| crystal | symmetry | method | remark | highest Γ-point phonon frequency [cm-1] |
|---|---|---|---|---|
| orthorhombic Ca6LiN5 | Pnnm | ML-r²SCAN | without LO-TO splitting | 671 |
| BiNiO2 | Immm | ML-r²SCAN | without LO-TO splitting | 560 |